# Estimates from a network trained on simulations (not first-principles results)

At the ML-r2SCAN+rVV10 with HSE06 band edges level, orthorhombic In4Te3 (100) with an orthorhombic Ag3Sn (100) overlayer (remark: this method failed a lab check) shows an electron barrier of 0.21 eV.
At the ML-r2SCAN+rVV10 with HSE06 band edges level, cubic CdF2 (111) with a cubic ScAs (100) overlayer (remark: this method failed a lab check) shows an electron barrier of 0.17 eV.
At the ML-r2SCAN+rVV10 with HSE06 band edges level, monoclinic BaBiO3 (010) with a tetragonal MoSi2 (101) overlayer (remark: this method failed a lab check) shows an electron barrier of -0.18 eV.
At the ML-r2SCAN+rVV10 with HSE06 band edges level, β-Mg2V2O7 (001) with an orthorhombic W2C (010) overlayer (remark: this method failed a lab check) shows an electron barrier of 0.53 eV.
According to ML-r2SCAN+rVV10 with HSE06 band edges, Pm-3m HoMg(100) on Pm-3m BaSnO3(100), fit 2 (remark: this method failed a lab check; 4f levels left out) has an electron barrier of -0.99 eV.
According to ML-r2SCAN+rVV10 with HSE06 band edges, rhombohedral RbYS2 (10-14) with a tetragonal CuAu (001) overlayer (remark: this method failed a lab check) has an electron barrier of 0.63 eV.
At the ML-r2SCAN+rVV10 with HSE06 band edges level, trigonal GeO2 (10-10) with a rhombohedral Bi3Se4 (0001) overlayer (remark: this method failed a lab check) shows an electron barrier of 1.42 eV.
At the ML-r2SCAN+rVV10 with HSE06 band edges level, tetragonal InGaAs2 (100) [zincblende (110)] with a hexagonal MoN (10-10) overlayer (remark: this method failed a lab check) shows an electron barrier of -0.12 eV.
According to ML-r2SCAN+rVV10 with HSE06 band edges, R-3m Bi4Se3(0001) on I-42d CdSnP2(110) (remark: this method failed a lab check) has an electron barrier of 0.49 eV.
According to ML-r2SCAN+rVV10 with HSE06 band edges, palmierite-type Ba3V2O8 (0001) with a TiSi2 (001) [Fddd] overlayer (remark: this method failed a lab check) has an electron barrier of 0.64 eV.
At the ML-r2SCAN+rVV10 with HSE06 band edges level, cubic GaN (110) with a tetragonal NbAs (103) overlayer (remark: this method failed a lab check) shows an electron barrier of 0.91 eV.
At the ML-r2SCAN+rVV10 with HSE06 band edges level, monoclinic MgGeO3 (11-1) with a WC-type ZrTe (11-20) overlayer (remark: this method failed a lab check) shows an electron barrier of 0.39 eV.
According to ML-r2SCAN+rVV10 with HSE06 band edges, rhombohedral Bi2Te3 (0001) with a cubic TmAu (110) overlayer (remark: this method failed a lab check; 4f levels left out) has an electron barrier of -0.73 eV.
At the ML-r2SCAN+rVV10 with HSE06 band edges level, orthorhombic K2PtS2 (011) with a tetragonal Ta2Si (112) overlayer (remark: this method failed a lab check) shows an electron barrier of 0.42 eV.
At the ML-r2SCAN+rVV10 with HSE06 band edges level, cubic InP (100) with a tetragonal CoPt (001) overlayer (remark: this method failed a lab check) shows an electron barrier of 0.65 eV.
At the ML-r2SCAN+rVV10 with HSE06 band edges level, tetragonal Li2CN2 (101) with a monoclinic NbAs2 (10-1) overlayer (remark: this method failed a lab check) shows an electron barrier of 3.62 eV.
At the ML-r2SCAN+rVV10 with HSE06 band edges level, rhombohedral CaPtF6 (01-12) with a fcc Pb (111) overlayer (remark: this method failed a lab check) shows an electron barrier of 1.05 eV.
At the ML-r2SCAN+rVV10 with HSE06 band edges level, M'-GdTaO4 (010) with an orthorhombic ZrSi (010) overlayer (remark: this method failed a lab check; 4f levels left out) shows an electron barrier of 0.95 eV.
At the ML-r2SCAN+rVV10 with HSE06 band edges level, Fm-3m HfN(100) on R-3m RbSmO2(10-14), fit 3 (remark: this method failed a lab check; 4f levels left out) shows an electron barrier of 0.33 eV.
At the ML-r2SCAN+rVV10 with HSE06 band edges level, P63/mmc Re(0001) on R-3m SnSb2Te4(0001) (remark: this method failed a lab check) shows an electron barrier of -0.21 eV.
According to ML-r2SCAN+rVV10 with HSE06 band edges, tetragonal BaTiO3 (210) with a tetragonal TiAlN2 (110) [rock salt (100)] overlayer (remark: this method failed a lab check) has an electron barrier of 0.03 eV.
At the ML-r2SCAN+rVV10 with HSE06 band edges level, tetragonal CdZnTe2 (001) [zincblende (100)] with a cubic ScAl3 (110) overlayer (remark: this method failed a lab check) shows an electron barrier of 0.67 eV.
At the ML-r2SCAN+rVV10 with HSE06 band edges level, 1:2 ordered perovskite Ba3MgNb2O9 (0001) with a trigonal TiTe2 (0001) overlayer (remark: this method failed a lab check) shows an electron barrier of 3.59 eV.
According to ML-r2SCAN+rVV10 with HSE06 band edges, P-6m2 WN(0001) on P212121 BaSiO3(001) (remark: this method failed a lab check) has an electron barrier of 1.60 eV.